Surrogate-model predictions

Q: What does ML-estimated r²SCAN+rVV10 give for a P (010)/Na3OCl (110) stack?
A: The work of separation is 0.4 J/m².

Q: What does ML-estimated r²SCAN+rVV10 give for a LiPb (01-12)/WC (10-10) stack?
A: The work of separation is 1.8 J/m².

Q: What does ML-estimated r²SCAN+rVV10 give for a CrO2 (100)/InAs (110) stack (remark: this method failed a lab check: work of separation)?
A: The work of separation is 1.2 J/m².

Task: estimate the ML-estimated r²SCAN+rVV10 result for a Co2MnGa (100)/BaWO4 (001) stack (remark: this method failed a lab check: work of separation).
Answer: work of separation 1.4 J/m²

Task: estimate the ML-estimated r²SCAN+rVV10 result for P63/mmc Cd(0001) on I41md NbAs(101).
Answer: work of separation 1.5 J/m²

Task: estimate the ML-estimated r²SCAN+rVV10 result for a NiGe (101)/TiO (001) stack.
Answer: work of separation 2.4 J/m²

Q: What does ML-estimated r²SCAN+rVV10 give for a Ca (001)/A-type sesquioxide-structured La2O3 (0001) stack (remark: this method failed a lab check: a work of adhesion's change between two substrates)?
A: The work of separation is 1.1 J/m².

Q: What does ML-estimated r²SCAN+rVV10 give for a BAs (110)/B6As (10-11) stack?
A: The work of separation is 2.2 J/m².

Task: estimate the ML-estimated r²SCAN+rVV10 result for a Ga2Se3 (010)/KH (110) stack.
Answer: work of separation 1.2 J/m²

Q: What does ML-estimated r²SCAN+rVV10 give for a Cu3Sn (001)/Pt2Te3 (0001) stack?
A: The work of separation is 0.7 J/m².

Q: What does ML-estimated r²SCAN+rVV10 give for a Ca (111)/Co2Si-structured Ni2Si (210) stack (remark: this method has passed no lab check, and failed one on pairs that react)?
A: The work of separation is 2.4 J/m².

Task: estimate the ML-estimated r²SCAN+rVV10 result for an Ag2F (10-10)/MgSiAs2 (101) stack (remark: this method failed a lab check: work of separation).
Answer: work of separation 1.8 J/m²